compound & space group & method & reflectance (650 nm) [%] \\
\hline
trigonal Y₃SbSe₂ & P3̄m1 & ML-DFT (r2SCAN) & 25.8 \\
monoclinic nickel cobalt selenide NiCo₂Se₄ & C2/m & ML-DFT (r2SCAN) & 52.1 \\
tetragonal Ti-Rh compound Ti₅Rh₃ & P4/mmm & ML-DFT (r2SCAN) & 59.5 \\
orthorhombic La-Al-Zn-In compound La₃AlZnIn₃ & Amm2 & ML-DFT (r2SCAN) & 58.0 \\
orthorhombic Sc-Hf-Co compound ScHf₃Co₄ & Pmmm & ML-DFT (r2SCAN) & 41.8 \\
orthorhombic Ba-Sn-Rh compound Ba₆SnRh & Cmcm & ML-r2SCAN+rVV10 & 47.1 \\
rhombohedral titanium zinc copper antimonide Ti₁₀Zn₃Cu₄Sb₆ & R3̄c & ML-DFT (r2SCAN) & 49.4 \\
rhombohedral strontium palladium selenide Sr₈PdSe₄ & R3̄m & ML-r2SCAN+rVV10 & 28.1 \\
orthorhombic calcium platinum palladium boride Ca₂Pt₂PdB & Pmc2₁ & ML-DFT (r2SCAN) & 51.8 \\
tetragonal La-Co-Ru-Sn compound LaCoRuSn₂ & I4̄m2 & ML-DFT (r2SCAN) & 47.5 \\
tetragonal Pd-In-Ga compound PdInGa & P4/nmm & ML-DFT (r2SCAN) & 72.3 \\
rhombohedral thulium copper phosphide Tm₂Cu₅P₁₂ & R3̄m & ML-DFT (r2SCAN) & 41.0 \\
tetragonal Re-Ir-Al compound Re₂IrAl₂ & I4/mmm & ML-DFT (r2SCAN) & 46.2 \\
Y3ScTaCu2Pd4 & I-4m2 & ML-DFT (r2SCAN) & 54.7 \\
tetragonal Pd-Ga-Sn compound Pd₆GaSn & P4/mmm & ML-DFT (r2SCAN) & 66.5 \\
monoclinic HfCu₉Rh₆Au₂Se₁₂ & Pm & ML-DFT (r2SCAN) & 46.0 \\
hexagonal gadolinium zinc germanide GdZnGe & P6₃/mmc & ML-DFT (r2SCAN) & 53.5 \\
orthorhombic Sc₅In₁₆Ni₃RuPt₁₅ & Pmm2 & ML-DFT (r2SCAN) & 57.7 \\
Sc2VCu2 & Immm & ML-DFT (r2SCAN) & 60.5 \\
orthorhombic Mg-Nb-Ru compound MgNbRu₂ & Pmma & ML-DFT (r2SCAN) & 54.2 \\
tetragonal Ra-Ca compound Ra₂Ca & I4/mmm & ML-DFT (r2SCAN) & 60.8 \\
orthorhombic Sc-Mg-Au compound Sc₂MgAu₅ & Pbam & ML-DFT (r2SCAN) & 59.3 \\
cubic yttrium gallium telluride Y₁₂Ga₆Te & Im3̄ & ML-DFT (r2SCAN) & 53.5 \\
rhombohedral Co₈P₃NSe₄ & R3̄m & ML-DFT (r2SCAN) & 52.2 \\
orthorhombic Ca-Mg-Au compound Ca₆MgAu₂ & Immm & ML-DFT (r2SCAN) & 73.0 \\
tetragonal lanthanum magnesium germanide LaMg₄Ge₃ & P4/mmm & ML-DFT (r2SCAN) & 50.1 \\
tetragonal Rh-Pt-Al compound RhPtAl₄ & P4/mmm & ML-DFT (r2SCAN) & 84.9 \\
tetragonal iron tantalum copper nitride Fe₂TaCuN & P4/mmm & ML-DFT (r2SCAN) & 50.9 \\
ScPt2 & P1 & ML-DFT (r2SCAN) & 55.2 \\
orthorhombic Ba-Mn-Zn compound BaMn₂Zn₅ & Immm & ML-DFT (r2SCAN) & 62.8 \\
orthorhombic Cu-Ir-In compound Cu₆IrIn & Pmm2 & ML-DFT (r2SCAN) & 67.0 \\
orthorhombic Ta-Au-Zn compound Ta₂Au₃Zn & Pmm2 & ML-DFT (r2SCAN) & 57.8 \\